Surrogate-model predictions for known or invented materials

Calculations on the trigonal Ge2As2Te5(0001)/rhombohedral Sb2TeSe2(0001) heterointerface with ML-r²SCAN+rVV10 with HSE06 band edges yield a valence band offset ΔEv (positive if lower in Sb2TeSe2) of 0.30 eV.

With ML-hybrid DFT (HSE06), we obtain for In2Sc2La4S9O3(1 0 0) (space group P-1, #2) (from the bulk band edges) a VBM depth below vacuum of 6.09 eV.

With ML-DFT (r2SCAN), we obtain for La9BaGe2S8(0001) (space group R-3m, #166) an electron work function of 2.19 eV.

With ML-DFT (r2SCAN), we obtain for NiTa5Hf2C6 (space group P21/m, #11) an estimated Eg of 0.00 eV.

With ML-DFT (r2SCAN), we obtain for K2Mg(SO4)2·6H2O (space group P21/c, #14) an effective mass of electrons of 0.53 m₀.

With ML-r²SCAN+rVV10, we obtain for the Tl(10-10)–ML WS2 interface a work of adhesion W_adh for rigid separation of 0.40 J m⁻².

With ML-r²SCAN+rVV10, we obtain for P63/mmc BaNiO3(10-10) on Fd-3m C(100) (remark: this method failed a lab check) an interface separation energy of 1.08 J m⁻².

With ML-r²SCAN+rVV10 with HSE06 band edges, we obtain for a cubic CoSi(100)/cubic RbBr(100) stack, lattice match 2 (remark: this method failed a lab check) an n-type SBH of 1.92 eV.

Calculations on an Al self-interstitial (Al_{i}) in zinc aluminum selenide (space group R-3m, #166) with ML-r²SCAN+rVV10 with HSE06 band edges (remark: further charges may be stable) yield a donor level (+/0) above Ev of 1.59 eV.

With ML-DFT (r2SCAN), we obtain for copper metavanadate(0 0 1) (space group P21/c, #14) (from the bulk band edges) a VBM depth below vacuum of 7.59 eV.

With ML-DFT (r2SCAN), we obtain for Mg3AcRbK2H12 (space group R-3m, #166) an effective mass of electrons of 0.54 m₀.

Calculations on the TiSe2–ML WS2 interface with ML-r²SCAN+rVV10 with HSE06 band edges (remark: this method failed a lab check) yield an n-type SBH of 1.60 eV.

Calculations on barium phosphide (space group I-42d, #122) with ML-HSE06, on the structure from r²SCAN+rVV10 yield a high-frequency dielectric constant (HSE06) of 8.2.

With ML-hybrid DFT (HSE06), we obtain for LiScO2 (space group R-3m) an optical permittivity ε_opt of 3.64.

Calculations on Rh3Ru9Al8Ba12(10-10) (space group P-31c, #163) with an ML model of the study of adsorption in HSE06+D4 (starting from r²SCAN's structures) yield a ΔE_ads(COOH) at the HSE06-D4 level of -2.45 eV.

With ML-DFT (r2SCAN), we obtain for a film of crystalline Ta3ZrN4 on amorphous Al2O3, with 4.5 interfacial O atoms per nm² (remark: a learned potential made the glass; this method failed a lab check) an eWF of 4.78 eV.

Calculations on amorphous Mg-Ta-Si-O-N (cation ratio Mg:Ta:Si = 46:33:21, N/(N+O) = 0.23) with ML-DFT (r2SCAN) (remark: a learned potential made the glass) yield an estimated Eg including tail states of 3.02 eV.

Calculations on amorphous Ba38Al36Ti20Ge6 oxide with ML-r²SCAN+rVV10 (remark: a learned potential made the glass) yield a Young's modulus of 62 GPa.

Calculations on Pd(001) on BeO(11−20) (wurtzite structure) with ML-r²SCAN+rVV10 with HSE06 band edges yield an n-type SBH of 5.65 eV.

Calculations on a dilute Si solute in Re (space group P63/mmc) with ML-DFT (r2SCAN) yield a solution enthalpy referenced to the pure solute element of 0.02 eV.

Calculations on WS2 in bilayer form with ML-r²SCAN+rVV10 (remark: this method failed a lab check) yield a separation work of 0.344 J m⁻².

With ML-r²SCAN+rVV10 and HSE06, we obtain for copper(II) fluoride (space group C2/m, #12) an optical permittivity ε_opt of 2.57.

Calculations on migration of the Sb vacancy in VSr2SbO6 (space group Cmc21, #36) (ion charge: 3, path: the easiest) with ML-r²SCAN on a learned potential's paths yield an activation barrier for hopping of 1.51 eV.

With ML-r²SCAN+rVV10, we obtain for C10H8Cl2CdAu2 (space group C2/c, #15) a mh* of 2.00 m₀.